Surrogate-model predictions

Calculations on a tetragonal MoO2 (100)/Ca2Al2O5 (010) stack with ML-r2SCAN+rVV10 (remark: this method failed a lab check: work of separation) yield an ideal work of separation (W_sep) of 1.69 J m⁻².
With ML-r2SCAN+rVV10, we obtain for Cu3Au(111) on Si-ended Mo5Si3(110) (W5Si3 structure) (remark: this method has passed no lab check, and failed one on pairs that react) a separation work of 2.68 J m⁻².
With ML-r2SCAN+rVV10, we obtain for an InGaO3 (0001)/GeS (100) stack an ideal work of separation (W_sep) of 0.29 J m⁻².
With ML-r2SCAN+rVV10, we obtain for Fm-3m SrS(100) on P-62m SrAs(10-10) an ideal work of separation (W_sep) of 0.66 J m⁻².
With ML-r2SCAN+rVV10, we obtain for the Ca (001)/rutile-structured GeO2 (110) interface (remark: this method failed a lab check: a work of adhesion's change between two substrates) a separation work of 2.59 J m⁻².
Calculations on a ZrB12 (110)/RbSmS2 (10-14) stack with ML-r2SCAN+rVV10 (remark: this method failed a lab check: work of separation) yield an ideal work of separation (W_sep) of 1.34 J m⁻².
With ML-r2SCAN+rVV10, we obtain for P63/mmc Pt2B(0001) on C2/m TaAs2(10-1) an ideal work of separation (W_sep) of 2.29 J m⁻².
Calculations on an IrSi (011)/PbS (111) stack with ML-r2SCAN+rVV10 (remark: this method failed a lab check: work of separation) yield an ideal work of separation (W_sep) of 0.76 J m⁻².
Calculations on a HfTe2 (0001)/BaCO3 (100) stack with ML-r2SCAN+rVV10 (remark: this method failed a lab check: work of separation) yield an ideal work of separation (W_sep) of 0.28 J m⁻².
With ML-r2SCAN+rVV10, we obtain for Fm-3m Ni(110) on I4/mmm SrGa4(112) an ideal work of separation (W_sep) of 3.15 J m⁻².
Calculations on an Al (111)/RbTbSe2 (10-14) stack with ML-r2SCAN+rVV10 (remark: this method failed a lab check: work of separation) yield an ideal work of separation (W_sep) of 0.53 J m⁻².
Calculations on a TiTe2 (0001)/Cu3PSe4 (010) stack with ML-r2SCAN+rVV10 (remark: this method failed a lab check: work of separation) yield an ideal work of separation (W_sep) of 0.35 J m⁻².